A fitted model's guesses for materials that may not exist (not calculations)

tetragonal Pt9CuGa2 (P4/mmm, no. 123) was studied in ML-r2SCAN meta-GGA, where its states at Fermi level with spin-orbit coupling equals 0.90 per eV per atom.
cubic LaPt2Ga (Im-3m, no. 229) was studied in ML-r²SCAN+rVV10, where its states at Fermi level with spin-orbit coupling equals 0.431 per eV per atom.
NbAuBi (I4/mmm) was studied in ML-r2SCAN meta-GGA, where its states at Fermi level with spin-orbit coupling equals 0.526 per eV per atom.
hexagonal Zr4TeC2Sb (P-6m2, no. 187) was studied in ML-r2SCAN meta-GGA, where its states at Fermi level with spin-orbit coupling equals 0.391 per eV per atom.
Within ML-r2SCAN meta-GGA, monoclinic Ba2Sn2Ge (C2/m, no. 12) is found to have a states at Fermi level with spin-orbit coupling of 0.362 per eV per atom.
Within ML-r2SCAN meta-GGA, TaNb3Ga5Rh3 (P21/m) is found to have a states at Fermi level with spin-orbit coupling of 0.420 per eV per atom.
Within ML-r2SCAN meta-GGA, HfScAs2S2 (R-3) is found to have a states at Fermi level with spin-orbit coupling of 0.235 per eV per atom.
Within ML-r2SCAN meta-GGA, tetragonal Sr2Ni4Zn3Sn (P-4m2, no. 115) is found to have a states at Fermi level with spin-orbit coupling of 0.553 per eV per atom.
Ho2InNi5Pt14 (F222) was studied in ML-r2SCAN meta-GGA, where its states at Fermi level with spin-orbit coupling equals 0.72 per eV per atom.
Within ML-r2SCAN meta-GGA, Pt5GaP (P4/mmm) is found to have a states at Fermi level with spin-orbit coupling of 0.145 per eV per atom.
Within ML-r2SCAN meta-GGA, Sc5TaNb3Mo (I4/mcm) is found to have a states at Fermi level with spin-orbit coupling of 1.15 per eV per atom.
tetragonal GaTiSn4 (I422, no. 97) was studied in ML-r2SCAN meta-GGA, where its states at Fermi level with spin-orbit coupling equals 0.489 per eV per atom.
Within ML-r2SCAN meta-GGA, Ba5Pt2Ag (I4/mcm) is found to have a states at Fermi level with spin-orbit coupling of 0.74 per eV per atom.
Pt6In2B (R-3m) was studied in ML-r2SCAN meta-GGA, where its states at Fermi level with spin-orbit coupling equals 0.333 per eV per atom.
trigonal ZrAu6Al2 (P-3m1, no. 164) was studied in ML-r2SCAN meta-GGA, where its states at Fermi level with spin-orbit coupling equals 0.393 per eV per atom.
MgMo2Rh3 (P4/mmm) was studied in ML-r2SCAN meta-GGA, where its states at Fermi level with spin-orbit coupling equals 0.635 per eV per atom.